Properties predicted by machine learning for known or invented materials (not calculations):

ML-r²SCAN+rVV10 with HSE06 band edges run on c-BN(100)/tetragonal InGaAs2(100) [zincblende (110)] interface finished: valence band offset (BN relative to InGaAs2) = -1.74 eV
ML-r²SCAN with HSE06 band edges run on monoclinic Mg2Ge3O8 (C2/m), H interstitial, growth conditions giving the lowest defect formation energy (remark: further charges may be stable) finished: formation energy with the Fermi level at midgap = 0.43 eV
ML-r2SCAN meta-GGA run on cubic TiSn (P2_13) (remark: without LO-TO splitting) finished: highest-frequency Γ mode without LO–TO splitting = 255 cm-1
ML-r²SCAN+rVV10 run on monoclinic ordered ZrTe1.5Se0.5 (Pm) finished: shear elastic modulus = 19.0 GPa
ML-r²SCAN with HSE06 band edges run on Cu2As/O-terminated diamond(001) metal-semiconductor junction (remark: this method failed a lab check) finished: Schottky barrier to the conduction band = 2.94 eV
ML-r²SCAN with HSE06 band edges run on monoclinic Sr3Ga2S6 (C2/c), S monovacancy (remark: further charges may be stable) finished: charge-state transition level (0/−1) referenced to the VBM = 3.08 eV
ML-r²SCAN+rVV10 run on a-Ga0.84Si0.16O1.58 (remark: a learned potential made the glass) finished: Young modulus = 102 GPa
an ML model of the study of a defect (r²SCAN+rVV10, against HSE06's band edges) run on YMgInS4 (Imma), P on S's site (remark: further charges may be stable) finished: E_f(defect) at E_F = (E_V + E_C)/2 for the most favorable chemical potentials = 1.84 eV
ML-r²SCAN+rVV10 run on Rb3ScBi2Te6 (C2/m) finished: hole effective mass = 0.82 m₀
ML-r2SCAN meta-GGA run on dinickel silicide/InGaAs2(001) metal-semiconductor junction finished: specific interfacial energy = 1.45 J/m^2
ML-r²SCAN+rVV10 run on a-Ge0.07As0.43Se0.5 (remark: a learned potential made the glass) finished: material density = 4.41 g/cc
ML-r2SCAN meta-GGA run on orthorhombic Pd3Pb2Sb2 (Pmmn) finished: plasma frequency ω_p = 4.35 eV
ML-r²SCAN with HSE06 band edges run on monoclinic RbLaZnTe3 (C2/m), Te monovacancy (remark: further charges may be stable) finished: charge-state transition level (+1/0) referenced to the VBM = 1.15 eV
ML-r²SCAN+rVV10 run on AgBTe2 (I-42d), neutral Te vacancy, Te-rich finished: E_form = 2.03 eV
ML-r2SCAN meta-GGA run on tetragonal Mo5Ge3(213) surface (I4/mcm) finished: surface energy σ = 1.89 J/m^2
ML-r²SCAN with HSE06 band edges run on Ni5Ga3 on Ge(110) (remark: this method failed a lab check) finished: Schottky barrier to the conduction band = 0.52 eV